formula & space group & method & bulk modulus B_0 [GPa] \\
\hline
Ba8Pd3Pt2 & #12 & ML-DFT (r2SCAN) & 19.4 \\
YSc5Pd6 & #65 & ML-DFT (r2SCAN) & 116 \\
CoPt3Ge & #63 & ML-DFT-PBEsol & 234 \\
BaPbF4 & P4/mmm & ML-DFT (r2SCAN) & 69 \\